Predictions of a model fitted to DFT:

Crystal; Symmetry; System; Functional; Phonon frequency below which 90% of the heat is carried [cm-1]
orthorhombic Ca2AlNbO6; Pccn; evaluated at temperature T = 300 K; ML-DFT-r2SCAN; 276
monoclinic LiAlW2O8; C2/c; evaluated at temperature T = 300 K; ML-r²SCAN+U; 283
AgIn3P2Se2; P-4m2; at 300 K; ML-r²SCAN+rVV10; 115
tetragonal Hf6Mg3InN11; P4/mnc; evaluated at temperature T = 300 K; ML-DFT-r2SCAN; 249
Li2AlBS4; I-4; at 300 K; ML-DFT-r2SCAN; 176
monoclinic SnTe2Se6; C2/m; evaluated at temperature T = 300 K; ML-r²SCAN+rVV10; 90
orthorhombic ScMoO4; Cmmm; evaluated at temperature T = 300 K; ML-r²SCAN+U; 279
rhombohedral LiSmO2; R-3m; evaluated at temperature T = 300 K; ML-DFT-r2SCAN; 236
trigonal BaIr2As2; P3_221; evaluated at temperature T = 300 K; ML-DFT-r2SCAN; 91
tetragonal Li2AgSbS4; I-4; evaluated at temperature T = 300 K; ML-r²SCAN+rVV10; 94
monoclinic SrMg2Al2N4; Cm; evaluated at temperature T = 300 K; ML-DFT-r2SCAN; 370
monoclinic AlNbO4; P2/c; evaluated at temperature T = 300 K; ML-DFT-r2SCAN; 305